Machine-learning estimates, not calculations

estimated r2SCAN+rVV10 gives I4/mcm Ta2Si(211) on C2/m HgCdO2(11-1) (remark: this method failed a lab check: work of separation) a separation work of 2.9 J/m2.